Neural-network predictions for real and hypothetical materials (not simulated directly):

1. I-42m Zr3GeO8(001) on P2/c ScTaO4(11-1): ML-r2SCAN+rVV10 with HSE06 band edges CBO (Zr₃GeO₈ − ScTaO₄) -0.3 eV